# Surrogate-model predictions

ML-DFT (r2SCAN) run on B7 Gd8 O24 Rh1 (P-1) finished: bulk modulus B = 152 GPa
ML-DFT (r2SCAN) run on PaMn4Sn (F-43m) finished: bulk modulus B = 71 GPa
ML-DFT-PBEsol run on LiBa2OsN4 (P21/m) finished: bulk modulus B = 72 GPa
ML-DFT (r2SCAN) run on CaY2Si2 (I4/mmm) finished: bulk modulus B = 59 GPa